Machine-learning estimates, not calculations

According to estimated HSE06, P on Si's site next to interstitial Co in diamond cubic Si [Fd-3m] has a binding energy (positive if they attract) (P_Si(+1) + Co_i(0) + e⁻ → P_Si–Co_i(0)) of 0.24 eV.
According to ML-predicted r2SCAN, P migration by the vacancy mechanism in Al2O3 [C2/m] (θ-phase, on O's site, paired with a vacancy of O, charge -1) has a migration barrier of 4.23 eV.